Estimated by a model fitted to DFT

[ML-predicted HSE06] 4H-SiC, Te atom occupying a C site next to a C vacancy: binding energy (positive if they attract) (Te_C(+1) + v_C(0) → Te_C–v_C(+1)) = 2.7 eV
[ML-estimated HSE06] theta-Al2O3, V_O defect paired with the Ta-on-Al substitution at nearest-neighbour distance: neutral complex dissociation energy = 1.26 eV